Estimates for ideal, clean interfaces

| Compound | Method | Remark | Result |
|---|---|---|---|
| Ni(111) on TiSi2(111) (C49 structure) | surrogate r2SCAN+rVV10 | this method has passed no lab check, and failed one on pairs that react | ideal work of separation (W_sep) 4.05 J m⁻² |
| Na(100) [Im-3m] on a SiSe2(010) [Ibam] substrate | surrogate r2SCAN+rVV10 | this method failed a lab check: work of separation | separation work 1.3 J m⁻² |
| V3Sb(100) [Pm-3n] on a PrMg(100) [Pm-3m] substrate | surrogate r2SCAN+rVV10 | - | separation work 2.56 J m⁻² |
| TaO2(110) [P42/mnm] on a RbSmS2(0001) [R-3m] substrate | surrogate r2SCAN+rVV10 | this method failed a lab check: work of separation | separation work 0.31 J m⁻² |
| I41/amd Mo2N(001) on Pm-3m MgPd(110) | surrogate r2SCAN+rVV10 | - | separation work 2.7 J m⁻² |
| B13C2(01-12) [R-3m] on an Al(100) [Fm-3m] substrate | surrogate r2SCAN+rVV10 | - | separation work 2.95 J m⁻² |
| P-6m2 MoP(10-10) on Pm-3m SrHg(110) | surrogate r2SCAN+rVV10 | - | separation work 2.25 J m⁻² |
| TiCoSb(110) [F-43m] on a SrCuAs(10-10) [P63/mmc] substrate | surrogate r2SCAN+rVV10 | - | separation work 1.46 J m⁻² |
| HfO2(100) [P42/nmc] on a SrO2(001) [I4/mmm] substrate | surrogate r2SCAN+rVV10 | - | separation work 1.37 J m⁻² |
| Pd4Se(100) [P-421c] on a Ga2O3(100) [C2/m] substrate | surrogate r2SCAN+rVV10 | this method failed a lab check: work of separation | separation work 1.13 J m⁻² |
| Ta2C(0001) [P-3m1] on a PtCoO2(01-12) [R-3m] substrate | surrogate r2SCAN+rVV10 | - | separation work 4.39 J m⁻² |
| YbPd(110) [Pm-3m] on a TaO2(110) [P42/mnm] substrate | surrogate r2SCAN+rVV10 | - | separation work 2.11 J m⁻² |
| Pnma IrSi(010) on Pmmn TaNi3(100) | surrogate r2SCAN+rVV10 | - | separation work 4.25 J m⁻² |
| InBi(001) [P4/nmm] on a Ca2Si(001) [Pnma] substrate | surrogate r2SCAN+rVV10 | this method failed a lab check: work of separation | separation work 0.94 J m⁻² |
| I41/amd Sn(101) on I4/mmm Ba2PbO4(110) | surrogate r2SCAN+rVV10 | this method failed a lab check: work of separation | separation work 1.22 J m⁻² |
| PtAs2(100) [Pa-3] on a CaSe(100) [Fm-3m] substrate | surrogate r2SCAN+rVV10 | - | separation work 0.58 J m⁻² |
| ZnS(100) [F-43m] on a Si(100) [Fd-3m] substrate | surrogate r2SCAN+rVV10 | - | separation work 1.64 J m⁻² |
| WSi2(101) [I4/mmm] on an IrF3(0001) [R-3c] substrate | surrogate r2SCAN+rVV10 | this method failed a lab check: work of separation | separation work 3.53 J m⁻² |
| Co3O4(100) [Fd-3m] on a Ca2ZnN2(001) [I4/mmm] substrate | surrogate r2SCAN+rVV10 | - | separation work 2.19 J m⁻² |
| Pd4Se(100) [P-421c] on a CuAl(10-1) [C2/m] substrate | surrogate r2SCAN+rVV10 | - | separation work 4.18 J m⁻² |
| MgPd(110) [Pm-3m] on a Zr3Si(100) [P42/n] substrate | surrogate r2SCAN+rVV10 | - | separation work 2.64 J m⁻² |
| InS(010) [Pnnm] on a Cs2S3(110) [Cmc21] substrate | surrogate r2SCAN+rVV10 | - | separation work 0.32 J m⁻² |
| Pm-3m SrHg(110) on F-43m CuBr(110) | surrogate r2SCAN+rVV10 | this method failed a lab check: work of separation | separation work 1.28 J m⁻² |
| Pt(001) on a Sc-terminated ScB2(11−21) (aluminium diboride type) substrate | surrogate r2SCAN+rVV10 | this method has passed no lab check, and failed one on pairs that react | ideal work of separation (W_sep) 4.5 J m⁻² |
| Pnma Bi2S3(100) on F-43m ErAuSn(110) | surrogate r2SCAN+rVV10 | - | separation work 1.38 J m⁻² |
| NbN(10-10) [P-6m2] on a MnPt(101) [P4/mmm] substrate | surrogate r2SCAN+rVV10 | - | separation work 2.49 J m⁻² |
| R-3c CaCO3(0001) on P42/mbc SeO2(100) | surrogate r2SCAN+rVV10 | - | separation work 0.82 J m⁻² |
| TaGe2(0001) [P6222] on a NdSe(100) [Fm-3m] substrate | surrogate r2SCAN+rVV10 | - | separation work 1.8 J m⁻² |
| Ti2C(110) [Fd-3m] on a UO3(110) [Pm-3m] substrate | surrogate r2SCAN+rVV10 | this method failed a lab check: work of separation | separation work 4.02 J m⁻² |
| V2AlC(0001) [P63/mmc] on a V3Sn(100) [Pm-3n] substrate | surrogate r2SCAN+rVV10 | - | separation work 4.61 J m⁻² |
| Mg(0001) on a Zr-terminated SrZrO3(010) (orthorhombic perovskite type) substrate | surrogate r2SCAN+rVV10 | this method failed a lab check: a work of adhesion's change between two substrates | ideal work of separation (W_sep) 0.86 J m⁻² |
| MoO2(100) [P21/c] on a MoS2(0001) [P63/mmc] substrate | surrogate r2SCAN+rVV10 | this method failed a lab check: work of separation | separation work 0.57 J m⁻² |